Values estimated by a neural network for real and hypothetical materials

At the ML-r2SCAN level, largely disordered MgIr on amorphous HfO2 with 7 O/nm² between them (remark: a learned potential made the glass) shows an unrelaxed W_sep of 4.03 J m-2.

At the ML-r2SCAN level, Os3Ta on amorphous HfO2 (remark: a learned potential made the glass) shows an unrelaxed W_sep of 2.88 J m-2.

At the ML-r2SCAN level, a film of largely disordered AuLa on amorphous ZrO2 (remark: a learned potential made the glass) shows an unrelaxed W_sep of 3.79 J m-2.

At the ML-r2SCAN level, crystalline Al3Mo on amorphous ZrO2 (remark: a learned potential made the glass) shows an unrelaxed W_sep of 2.09 J m-2.

According to ML-r2SCAN, a film of Nb3Sb on amorphous HfO2, with 2 O/nm² at the interface (remark: a learned potential made the glass) has an unrelaxed W_sep of 2.40 J m-2.

According to ML-r2SCAN, In3Hf on amorphous ZrO2 with 7 O/nm² between them (remark: a learned potential made the glass) has an unrelaxed W_sep of 3.41 J m-2.

According to ML-r2SCAN, a film of Au3Pd on amorphous Al2O3 (remark: a learned potential made the glass) has an unrelaxed W_sep of 0.59 J m-2.

According to ML-r2SCAN, a film of crystalline Zr3Sc on amorphous Al2O3 (remark: a learned potential made the glass) has an unrelaxed W_sep of 4.22 J m-2.

At the ML-r2SCAN level, a film of Zr3Mo on amorphous Al2O3, with 7 O/nm² at the interface (remark: a learned potential made the glass) shows an unrelaxed W_sep of 2.56 J m-2.

According to ML-r2SCAN, a film of OsPd on amorphous SiO2 (remark: a learned potential made the glass) has an unrelaxed W_sep of 0.39 J m-2.

According to ML-r2SCAN, a film of Mn3Sr on amorphous HfO2 (remark: a learned potential made the glass) has an unrelaxed W_sep of 2.37 J m-2.

According to ML-r2SCAN, a film of crystalline IrW on amorphous ZrO2 (remark: a learned potential made the glass) has an unrelaxed W_sep of 3.13 J m-2.